Formula  Space group  System  Method  Remark  Result
Sc4GeO8(20-1) slab  C2/m  from the bulk band edges  ML-HSE06  -  ionization potential 9.1 eV
Li2BeI4  I-4  -  ML-r²SCAN+rVV10  -  shear modulus 8 GPa
non-crystalline Zr0.87Ba0.13O1.87  -  -  ML-r²SCAN+rVV10  a learned potential made the glass  Young's modulus 116 GPa
non-crystalline Si0.54As0.24Se0.22  -  -  ML-r²SCAN  a learned potential made the glass  static dielectric constant 11
ErIn2Ga4  Cmmm  -  ML-r²SCAN  -  plasma frequency 6.1 eV
La2CrN3  C2/c  -  ML-r²SCAN  -  formation energy -1.3 eV/atom
non-crystalline Ge0.85Sr0.15O1.85  -  -  ML-r²SCAN+rVV10  a learned potential made the glass  formation energy -1.9 eV/atom
Ti4NbGa3  I4/mmm  (101) surface  ML-r²SCAN  -  work function 4.0 eV